Surrogate-model predictions

Q: What does ML-estimated HSE06 give for Re substituting for Mo and interstitial S on neighbouring sites in 2H-MoS2?
A: The Fermi-level-dependent binding energy at the conduction band's bottom is 0.74 eV.

Task: estimate the ML-HSE06 result for a nearest-neighbor pair of a V_Ga vacancy and Mg in place of one Ga atom in wurtzite GaN (P63mc).
Answer: pair binding energy for a Fermi level at the valence band's top 1.01 eV

Q: What does ML-HSE06 give for the Ti_Ga substitutional defect adjacent to a single Ti atom replacing Ga in zinc-blende GaP?
A: The energy gain upon Ti_Ga(-1) + Ti_Ga(0) → Ti_Ga–Ti_Ga(-1) is 0.23 eV.

Task: estimate the surrogate HSE06 result for the first-neighbour pair formed by one Sn atom in place of a host C atom and the Al_Si substitutional defect in 4H-SiC.
Answer: neutral-state association energy 1.33 eV

Q: What does ML-HSE06 give for Ca on Zr's site next to interstitial C in baddeleyite (ZrO2)?
A: The pair binding energy for a Fermi level at the host's own trapped hole's level is 0.28 eV.

Q: What does estimated HSE06 give for a complex of Sn in place of one W atom and a Be interstitial in bulk 2H-WS2?
A: The binding energy of the pair in charge state 0 is 2.26 eV.

Task: estimate the surrogate HSE06 result for the nearest-neighbour configuration of the Mn interstitial and Mn at an interstitial site in CuAu-I ordered InGaAs2 (P-4m2) (an ordered alloy).
Answer: energy lowering upon pairing, Mn_i(0) + Mn_i(0) → Mn_i–Mn_i(0) 0.65 eV

Q: What does surrogate HSE06 give for P on Si's site next to interstitial Na in diamond cubic Si?
A: The equilibrium binding energy at the valence band's top is -0.54 eV.